Properties predicted by machine learning for known or invented materials (not calculations)

Crystal & Space group & System & Theory & Remark & Result \\
\hline
Mo$_{2}$W$_{2}$C$_{3}$ (10$\bar{1}$1) & P6$_{3}$/mmc & - & ML-DFT-r2SCAN & - & vacuum work function 4.85 eV \\
junction between ZnSe and ZnTe$_{0.5}$S$_{0.5}$, pseudomorphic on AlP$_{0.5}$Sb$_{0.5}$(110) & - & - & ML-HSE06 with spin–orbit coupling & this method failed a lab check & VBO (first layer − the second layer) -0.41 eV \\
Fd-3m MgCu2(111) on C2/c MgGeO3(110) & - & - & ML-r²SCAN+rVV10 with HSE06 band edges & this method failed a lab check & n-type barrier height 0.34 eV \\
interface between MnSr and a-Al$_{2}$O$_{3}$ & - & - & ML-DFT-r2SCAN & a learned potential made the glass & unrelaxed W$_{ad}$ 2.23 J/m^2 \\
Cmcm TiSi2(001) on C2/c ZnSiO3(110), fit 2 & - & - & ML-r²SCAN+rVV10 with HSE06 band edges & this method failed a lab check & n-type barrier height 1.64 eV \\
BaNiPdGa & R3m & - & ML-DFT-r2SCAN & - & predicted bandgap energy 0.00 eV \\
V$_{3}$IrCa$_{3}$ & Cmcm & - & ML-DFT-r2SCAN & - & shear modulus μ 25.2 GPa \\
CaInN & C2/c & (11-3) surface & ML-DFT-r2SCAN & - & E$_{surf}$ 0.67 J/m^2 \\
PbSbSeSF & I222 & - & ML-r²SCAN+rVV10, without spin-orbit coupling, over all directions & - & conduction-band effective mass 0.40 m_0 \\
Al$_{3}$Sr$_{4}$Ge (001) & Pmm2 & - & ML-DFT-r2SCAN & - & E$_{surf}$ 0.38 J/m^2 \\
Ti$_{9}$UBa$_{2}$Rb$_{3}$O$_{21}$ & P4$_{3}$ & - & ML-r²SCAN+U & - & formation energy from the elements -3.16 eV per atom \\
TaCo6Al & R-3 & - & ML-DFT-r2SCAN & - & shear modulus μ 74 GPa \\
Cs2AgBeAsSe & P-3m1 & (11-20) surface & ML-r²SCAN+rVV10 & - & valence band maximum below the vacuum level 3.17 eV \\
BaTiAu2Se4 & P-42m & - & ML-r²SCAN+rVV10 & without LO-TO splitting & highest Γ-point phonon frequency 311 1/cm \\
CdMg$_{4}$S$_{5}$ & I$\bar{4}$m2 & - & ML-DFT-r2SCAN & - & hole mass 1.51 m_0 \\
GeSi$_{7}$C$_{8}$ & P3m1 & neutral vacancy on the C sublattice, C-rich conditions & ML-DFT-r2SCAN & - & ΔE$_{f}$ 3.92 eV \\